Task: estimate the ML-r2SCAN+rVV10 result for Nb3Te(111)/Bi12GeO20(110) (remark: this method failed a lab check).
Answer: work of separation 3.10 J/m^2

Task: estimate the ML-r2SCAN+rVV10 result for Ti5Si4(001)/monoclinic MoO2(100) (remark: this method failed a lab check).
Answer: work of separation 2.82 J/m^2

Q: What does ML-r2SCAN+rVV10 give for SrTiN2(001)/GaSb(100) (remark: this method failed a lab check)?
A: The work of separation is 1.01 J/m^2.

Q: What does ML-r2SCAN+rVV10 give for BaF2(110)/RbLaO2(10-14) (remark: this method failed a lab check)?
A: The work of separation is 0.64 J/m^2.

Task: estimate the ML-r2SCAN+rVV10 result for P-3m1 TiSe2(0001) on P-3m1 Sm2O2S(01-11) (remark: this method failed a lab check).
Answer: work of separation 0.42 J/m^2

Q: What does ML-r2SCAN+rVV10 give for Rb2Se(110)/TmMg(100) (remark: this method failed a lab check)?
A: The work of separation is 0.92 J/m^2.

Q: What does ML-r2SCAN+rVV10 give for P63/mmc BN(0001) on P63mc BeO(11-20) (remark: this method failed a lab check)?
A: The work of separation is 0.35 J/m^2.

Q: What does ML-r2SCAN+rVV10 give for ZrMo2O8(20-1)/TiO2(101) (P42/mnm) (remark: this method failed a lab check)?
A: The work of separation is 1.56 J/m^2.

Task: estimate the ML-r2SCAN+rVV10 result for InGaSb2(100) [zincblende (110)]/Hf(0001) (remark: this method failed a lab check).
Answer: work of separation 2.42 J/m^2

Q: What does ML-r2SCAN+rVV10 give for P63/mmc Nb2AlC(10-10) on P63/mmc BN(0001) (remark: this method failed a lab check)?
A: The work of separation is 0.30 J/m^2.

Q: What does ML-r2SCAN+rVV10 give for Fm-3m Rb2PtCl6(110) on F-43m InAs(110) (remark: this method failed a lab check)?
A: The work of separation is 0.28 J/m^2.

Q: What does ML-r2SCAN+rVV10 give for V3B2(201)/K2Se(111) (remark: this method failed a lab check)?
A: The work of separation is 0.70 J/m^2.

Task: estimate the ML-r2SCAN+rVV10 result for CaMg2Sb2(0001)/Pd3B(010) (remark: this method failed a lab check).
Answer: work of separation 2.37 J/m^2

Task: estimate the ML-r2SCAN+rVV10 result for Fm-3m Cs2PbCl6(110) on I-42d CuInS2(110) (remark: this method failed a lab check).
Answer: work of separation 0.53 J/m^2

Q: What does ML-r2SCAN+rVV10 give for Cr3Si(111)/AlInN2(110) [wurtzite (10-10)] (remark: this method failed a lab check)?
A: The work of separation is 3.37 J/m^2.

Q: What does ML-r2SCAN+rVV10 give for Bi3Se4(0001)/cubic La2O3(110) (remark: this method failed a lab check)?
A: The work of separation is 0.43 J/m^2.

Task: estimate the ML-r2SCAN+rVV10 result for Fe3O4(100)/ZrSi2(001) (remark: this method failed a lab check).
Answer: work of separation 2.07 J/m^2

Q: What does ML-r2SCAN+rVV10 give for Si(100)/TaON(100) (remark: this method failed a lab check)?
A: The work of separation is 1.76 J/m^2.

Task: estimate the ML-r2SCAN+rVV10 result for CdP2(100)/CaSO4(001) (remark: this method failed a lab check).
Answer: work of separation 0.36 J/m^2

Q: What does ML-r2SCAN+rVV10 give for P4132 Nb3Al2C(100) on P63/m Nb3Se4(10-10) (remark: this method failed a lab check)?
A: The work of separation is 2.23 J/m^2.

Q: What does ML-r2SCAN+rVV10 give for In(110)/BaAg2(112) (remark: this method failed a lab check)?
A: The work of separation is 1.34 J/m^2.

Task: estimate the ML-r2SCAN+rVV10 result for WC(10-10)/AlAs(110) (remark: this method failed a lab check).
Answer: work of separation 1.85 J/m^2

Q: What does ML-r2SCAN+rVV10 give for hexagonal La(0001)/rhombohedral Al2O3(01-12) (remark: this method failed a lab check)?
A: The work of separation is 1.59 J/m^2.

Task: estimate the ML-r2SCAN+rVV10 result for MgF2(100)/MgSiAs2(001) (remark: this method failed a lab check).
Answer: work of separation 0.68 J/m^2

Task: estimate the ML-r2SCAN+rVV10 result for Fm-3m NaF(100) on Fddd Ag2SeO4(111) (remark: this method failed a lab check).
Answer: work of separation 0.47 J/m^2

Task: estimate the ML-r2SCAN+rVV10 result for CaF2(110)/BaSrTi2O6(100) [perovskite (110)] (remark: this method failed a lab check).
Answer: work of separation 0.96 J/m^2

Q: What does ML-r2SCAN+rVV10 give for GaAs(110)/Ba3As2O8(0001) (remark: this method failed a lab check)?
A: The work of separation is 0.24 J/m^2.

Task: estimate the ML-r2SCAN+rVV10 result for cubic ZrO2(110)/ZrS3(001) (remark: this method failed a lab check).
Answer: work of separation 0.50 J/m^2

Task: estimate the ML-r2SCAN+rVV10 result for P4bm Ba2TiSi2O8(100) on Pbam PbZrO3(100) (remark: this method failed a lab check).
Answer: work of separation 0.91 J/m^2

Q: What does ML-r2SCAN+rVV10 give for Nd2O2S(01-11)/SnO2(110) (remark: this method failed a lab check)?
A: The work of separation is 1.10 J/m^2.

Task: estimate the ML-r2SCAN+rVV10 result for Ir(111)/Y3Al5O12(100) (remark: this method failed a lab check).
Answer: work of separation 1.28 J/m^2

Task: estimate the ML-r2SCAN+rVV10 result for RbPrSe2(0001)/CuGaS2(110) (remark: this method failed a lab check).
Answer: work of separation 0.22 J/m^2